Estimates for ideal, clean interfaces

[ML-predicted r2SCAN+rVV10] Fd-3m Ti2C(100) on I-42d CuInTe2(001) (remark: this method failed a lab check: work of separation): work of separation = 2.29 J/m²
[ML-predicted r2SCAN+rVV10] R-3m PtCoO2(01-12) on Fm-3m Li2S(110) (remark: this method failed a lab check: work of separation): work of separation = 0.96 J/m²
[ML-predicted r2SCAN+rVV10] B-ended ReB2 (0001)/Ce (111) interface (remark: this method has passed no lab check, and failed one on pairs that react): work of separation = 3.74 J/m²
[ML-predicted r2SCAN+rVV10] ScPd3 (100)/Y2S3 (10-1) interface (remark: this method failed a lab check: work of separation): work of separation = 1.23 J/m²
[ML-predicted r2SCAN+rVV10] RuSb2 (110)/AgCl (110) interface: work of separation = 0.88 J/m²
[ML-predicted r2SCAN+rVV10] P63/mmc Tm(0001) on P63/mmc MoTe2(0001) (remark: this method failed a lab check: work of separation): work of separation = 1.94 J/m²
[ML-predicted r2SCAN+rVV10] CoSn (0001)/NbBO4 (110) interface (remark: this method failed a lab check: work of separation): work of separation = 1.78 J/m²
[ML-predicted r2SCAN+rVV10] CuSe2 (101)/TiW (100) [bcc (100)] interface: work of separation = 4.62 J/m²
[ML-predicted r2SCAN+rVV10] TaIr3 (100)/HfW2 (100) interface: work of separation = 6.31 J/m²
[ML-predicted r2SCAN+rVV10] Pnma FeB(210) on I-43m Li3NbO4(100) (remark: this method failed a lab check: work of separation): work of separation = 0.92 J/m²
[ML-predicted r2SCAN+rVV10] Ru5Si3 (010)/IrO2 (100) interface: work of separation = 3.5 J/m²
[ML-predicted r2SCAN+rVV10] TaTe2 (20-1)/Y4C5 (010) interface: work of separation = 1.51 J/m²
[ML-predicted r2SCAN+rVV10] NbIr (101)/trigonal GeO2 (01-11) interface (remark: this method failed a lab check: work of separation): work of separation = 2.87 J/m²
[ML-predicted r2SCAN+rVV10] Gd2BiO2 (103)/Ar (110) interface (remark: this method failed a lab check: work of separation): work of separation = 0.16 J/m²
[ML-predicted r2SCAN+rVV10] RuAl (110)/ε-GaSe (0001) interface (remark: this method failed a lab check: work of separation): work of separation = 0.81 J/m²
[ML-predicted r2SCAN+rVV10] InTe (111)/Ni2In3 (01-11) interface: work of separation = 1.17 J/m²